Estimates, from a fitted model

Columns: ML-estimated formation enthalpy [eV/atom]; ML-estimated bulk modulus [GPa]
AuAs2: -0.02 100
Ta2S3: -1.17 119
GdAlRh: -0.86 101
NbAl0.37Cu1.63: -0.17 168
CaGaSiO4Cl: -2.87 93
monoclinic Y2O2Tl2 (C2/m): -2.20 70
Rb3NiHg3RuF15: -2.19 40.1
Rb2PdI4: -1.10 10.0
Se0.76Te0.24: -0.01 17.4
Te11PS3: -0.01 20.7
PrEuRhSe4: -1.54 71
Zr0.85Mn0.15N1.33: -1.61 218
ZnIn: -0.04 53
LiGaCu2SeO7: -1.36 76
Zn3Bi2: -0.02 46.4
Dy3Al: -0.29 52